film of CrB(021) (Cmcm) on Rb3P(0001) (P6_3/mmc)
functional: ML-r²SCAN+rVV10 with HSE06 band edges
remark: this method failed a lab check
φ_Bn: -0.02 eV

film of W(110) (Im-3m) on FeS2(100) (Pa-3)
functional: ML-r²SCAN+rVV10 with HSE06 band edges
remark: this method failed a lab check
φ_Bn: 0.39 eV

P6/mmm ThNi2(10-11) on Pbca ZnAs(100)
functional: ML-r²SCAN+rVV10 with HSE06 band edges
remark: this method failed a lab check
φ_Bn: 0.68 eV

film of Co2FeAl(111) (Fm-3m) on Xe(111) (Fm-3m)
functional: ML-r²SCAN+rVV10 with HSE06 band edges
remark: this method failed a lab check
φ_Bn: 2.47 eV